crystal; symmetry; method; formation energy [eV/atom]
Cs₂Gd₂As; P3̄m1; ML-rev-vdW-DF2; -0.48
Zr3IrH4O4; Amm2; ML-r²SCAN+rVV10; -2.00
SrBi₄S₇; Cm; ML-r²SCAN+rVV10; -0.79
AsZnIn2; Cmcm; ML-r²SCAN; -0.08